Surrogate-model predictions for real and hypothetical materials

1. Mg2SrSO6 (R3, #146), neutral oxygen vacancy (V_{O}), O-rich conditions: ML-r2SCAN formation energy E_f 3.41 eV
2. SrPtGe (P213), neutral Sr vacancy, Sr-rich: ML-r2SCAN formation energy E_f 3.50 eV
3. C16H9NO6 (Pc), neutral H vacancy, H-rich: ML-r2SCAN formation energy E_f 1.84 eV
4. LaScCu2O2Te2 (P4mm), neutral Sc vacancy, Sc-rich: ML-r2SCAN formation energy E_f 5.74 eV